Mg$_{0.69}$B$_{0.31}$O$_{x}$N$_{y}$ glass (N/(N+O) = 0.24) by ML-r2SCAN+rVV10 (remark: a learned potential made the glass) → density 2.69 g/cm3
NbRh/6H-SiC(000-1) stack by ML-r2SCAN with HSE06 band edges (remark: this method failed a lab check) → electron barrier height 1.04 eV
monoclinic HgMoO$_{4}$ (space group C2/c, monoclinic) by ML-r2SCAN+U → predicted bandgap energy 2.57 eV
Au(111) on a V-terminated VB$_{2}$(0001) substrate by ML-r2SCAN+rVV10 (remark: this method failed a lab check) → work of separation (WoS) 4.10 J/m²
monoclinic Be$_{2}$La$_{2}$O$_{5}$ (space group C2/c, monoclinic), calculated at 300 K by ML-r²SCAN → k$_{L}$ (no isotope scattering) 2.47 W/m-K
orthorhombic Ga$_{2}$GeS$_{4}$ (space group Cccm, orthorhombic) by ML-HSE → high-frequency dielectric constant ε$_{∞}$ 7.84
rhombohedral InRe$_{3}$Y$_{2}$ (space group R-3m, rhombohedral), neutral vacant Re site ($\mathrm{Va_{Re}}$), Re-rich regime by ML-r²SCAN → E$_{f}$ 1.96 eV
V5Si3 on Cd2SeTe(110) by ML-r²SCAN → interface energy 1.54 J/m²